Machine-learning estimates, not calculations

Im-3 CoSb3(110) on F-43m SiC(110) by ML-predicted r2SCAN+rVV10 => work of separation 1.97 J m⁻²
CuCrO2(1-102) [R-3m]/ZnRh2O4(110) [Fd-3m] interface by ML-predicted r2SCAN+rVV10 => work of separation 1.63 J m⁻²
ScAl3(100) [Pm-3m]/LaCuO2(01-12) [R-3m] interface by ML-predicted r2SCAN+rVV10 (remark: this method failed a lab check: work of separation) => work of separation 1.74 J m⁻²
HfB12(111) [Fm-3m]/OsAs2(010) [Pnnm] interface by ML-predicted r2SCAN+rVV10 (remark: this method failed a lab check: work of separation) => work of separation 2.89 J m⁻²
Hf(10-10) [P6_3/mmc]/W(110) [Im-3m] interface by ML-predicted r2SCAN+rVV10 => work of separation 5.17 J m⁻²
R-3m PtCoO2(0001) on R-3m TlBiS2(0001) by ML-predicted r2SCAN+rVV10 (remark: this method failed a lab check: work of separation) => work of separation 1.33 J m⁻²
Pm-3m TbMg(111) on Pnnm NiSb2(010) by ML-predicted r2SCAN+rVV10 => work of separation 2.47 J m⁻²
P21/c NdSe2(100) on P4/nmm NdSF(001) by ML-predicted r2SCAN+rVV10 => work of separation 0.44 J m⁻²
Ba2SnO4(001) [I4/mmm]/Ba2ZnO3(001) [C2/c] interface by ML-predicted r2SCAN+rVV10 => work of separation 0.62 J m⁻²
V(100) [Im-3m]/V3B2(100) [P4/mbm] interface by ML-predicted r2SCAN+rVV10 => work of separation 5.72 J m⁻²
Co2MnAl(100) [Fm-3m]/AlInAs2(100) [P-4m2] [zincblende (110)] interface by ML-predicted r2SCAN+rVV10 (remark: this method failed a lab check: work of separation) => work of separation 2.42 J m⁻²
DyH2(110) [Fm-3m]/Ag2MoO4(110) [Fd-3m] interface by ML-predicted r2SCAN+rVV10 (remark: this method failed a lab check: work of separation) => work of separation 2.58 J m⁻²
CoF2(101) [P4_2/mnm]/NaBiO3(0001) [R-3] interface by ML-predicted r2SCAN+rVV10 => work of separation 0.45 J m⁻²
TaNi3(010) [Pmmn]/RhTe(10-10) [P6_3/mmc] interface by ML-predicted r2SCAN+rVV10 => work of separation 3.01 J m⁻²
B6O(0001) [R-3m]/MgPdF6(01-12) [R-3] interface by ML-predicted r2SCAN+rVV10 => work of separation 5.37 J m⁻²
BaBiO3(010) [C2/m]/C(110) [Fd-3m] interface by ML-predicted r2SCAN+rVV10 => work of separation 2.22 J m⁻²